Properties predicted by machine learning for known or invented materials (not simulated directly):

Compound & Space group & Functional & Result \\
\hline
CuNiTe & P4/nmm & ML-r2SCAN & width of the photon-energy range with hyperbolic dispersion 0.000 eV \\
Au$_2$InS$_3$ & Cc & ML-r2SCAN+rVV10 & isochoric specific heat capacity (298 K) 0.226 kJ/(kg K) \\